Estimated by a model fitted to DFT

formula & symmetry & case & functional & remark & result \\
\hline
diamond cubic Si & Fd-3m & interstitial C next to interstitial Li & ML-predicted HSE06 & - & binding energy (positive if they attract) (C_i(0) + Li_i(+1) → C_i–Li_i(+1)) 0.71 eV \\
2H-MoS2 & P6_3/mmc & silicon–vacancy complex (SiS–VS) & surrogate HSE06 & shallow levels aren't counted & transition level above valence band (0/-1) 0.66 eV \\
diamond-cubic Ge & - & diffusion of the Sb_Ge-V_Ge complex, q=-1 & ML-r²SCAN & - & migration barrier 0.98 eV \\
romarchite (SnO) & - & carbon–carbon complex (C_i–C_i) & ML-predicted HSE06 & - & binding energy (positive if they attract) (C_i(0) + C_i(0) → C_i–C_i(0)) 2.06 eV \\
4H-SiC & P63mc & Sb on Si's site next to Zn on Si's site & ML-estimated HSE06 & - & binding energy (positive if they attract) (Sb_Si(+1) + Zn_Si(0) → Sb_Si–Zn_Si(+1)) 0.1 eV \\
θ-Al2O3 & - & diffusion of interstitial copper, q=+2 & estimated HSE06 & - & migration barrier 0.5 eV \\
alpha-quartz SiO2 & P3_221 & sulfur–silicon complex (S_O–Si_i) & ML-predicted HSE06 & - & binding energy (positive if they attract) (between neutral defects) 0.82 eV \\
monoclinic HfO2 & - & cobalt–lithium complex (Co_i–Li_i) & surrogate HSE06 & - & binding energy (positive if they attract) (Co_i(+2) + Li_i(+1) → Co_i–Li_i(+3)) -0.34 eV \\
ZnO & P63mc & I migration by the vacancy mechanism, wurtzite, on O's site, paired with a vacancy of O, charge +3 & estimated r²SCAN & - & migration barrier 1.89 eV \\
cubic Sc2O3 & - & complex of aluminum replacing scandium and vanadium at an interstitial site & estimated HSE06 & shallow levels aren't counted & transition level above valence band (+3/+2) 2.51 eV \\
hexagonal GaN & - & beryllium–nitrogen complex (Be_i–N_i) & surrogate HSE06 & - & binding energy (positive if they attract) (Be_i(+2) + N_i(-1) → Be_i–N_i(+1)) 2.66 eV \\
bixbyite In2O3 & - & arsenic–manganese complex (AsO–MnIn) & surrogate HSE06 & shallow levels aren't counted & transition level above valence band (+1/0) 2.09 eV \\
cubic BAs & F-43m & indium–nitrogen complex (In_B–N_i) & estimated HSE06 & - & binding energy (positive if they attract) (Fermi level at the conduction band's bottom) 0.05 eV \\
zircon-type HfSiO4 & - & scandium–scandium complex (ScHf–ScHf) & ML-estimated HSE06 & shallow levels aren't counted & transition level above valence band (0/-1) 0.82 eV \\
m-ZrO2 & - & selenium–oxygen complex (Se_O–O_i) & estimated HSE06 & shallow levels aren't counted & transition level above valence band (+4/+2) 0.95 eV \\
hexagonal La2O3 & P-3m1 & Se on O's site next to interstitial Na & estimated HSE06 & - & binding energy (positive if they attract) (Se_O(0) + Na_i(+1) → Se_O–Na_i(+1)) 0.18 eV \\
C & Fd-3m & Pd on C's site next to interstitial N & ML-predicted HSE06 & - & binding energy (positive if they attract) (Fermi level at mid-gap) 2.84 eV \\
β-Ga2O3 & C2/m & copper–potassium complex (Cu_Ga–K_i) & ML-predicted HSE06 & shallow levels aren't counted & transition level above valence band (0/-1) 2.29 eV \\
zinc-blende ZnS & F-43m & phosphorus–titanium complex (PZn–TiZn) & surrogate HSE06 & - & binding energy (positive if they attract) (P_Zn(+1) + Ti_Zn(+2) → P_Zn–Ti_Zn(+3)) -0.67 eV \\
ZnTe & F-43m & As migration by the interstitial mechanism, zinc-blende, charge -1 & ML-predicted r²SCAN & - & migration barrier 0.67 eV \\
bixbyite Y2O3 & - & diffusion of interstitial gold, q=+3 & ML-estimated HSE06 & - & migration barrier 1.59 eV \\
rhombohedral LaAlO3 & - & lutetium–zirconium complex (LuAl–ZrAl) & ML-predicted HSE06 & shallow levels aren't counted & transition level above valence band (+2/+1) 0.19 eV \\
orthorhombic Si2N2O & - & diffusion of the S_N-V_N complex, q=+4 & ML-predicted r²SCAN & - & migration barrier 3.43 eV \\
BN & F-43m & beryllium–chlorine complex (Be_B–Cl_i) & surrogate HSE06 & - & binding energy (positive if they attract) (Be_B(-1) + Cl_i(-1) → Be_B–Cl_i(-2)) 0.09 eV \\
ordered Hf0.5Zr0.5O2 & Pc & manganese–titanium complex (MnZr–TiHf), ordered alloy phase & ML-predicted HSE06 & shallow levels aren't counted & transition level above valence band (+1/0) 1.11 eV \\
zinc-blende InP & F-43m & F on P's site next to F on P's site & estimated HSE06 & - & binding energy (positive if they attract) (F_P(+1) + F_P(+1) → F_P–F_P(+2)) 1.07 eV \\
zinc-blende GaP & F-43m & oxygen–scandium complex (OP–ScGa) & ML-estimated HSE06 & - & binding energy (positive if they attract) (O_P(-1) + Sc_Ga(0) → O_P–Sc_Ga(-1)) 0.88 eV \\
rutile TiO2 & P4_2/mnm & magnesium–sulfur complex (MgTi–SO) & estimated HSE06 & shallow levels aren't counted & transition level above valence band (+2/0) 1.48 eV \\
wurtzite AlN & - & diffusion of interstitial cadmium, q=0 & ML-estimated HSE06 & - & migration barrier 0.86 eV \\
tetragonal SrTiO3 & - & diffusion of interstitial fluorine, q=+1 & estimated HSE06 & - & migration barrier 2.1 eV \\
zinc-blende AlAs & - & diffusion of interstitial antimony, q=+1 & ML-predicted HSE06 & - & migration barrier 1.11 eV \\
indium gallium zinc oxide (InGaZnO4) & P2/m & hafnium–yttrium complex (HfIn–YGa), ordered alloy phase & estimated HSE06 & - & binding energy (positive if they attract) (Hf_In(+1) + Y_Ga(0) → Hf_In–Y_Ga(+1)) 0.15 eV \\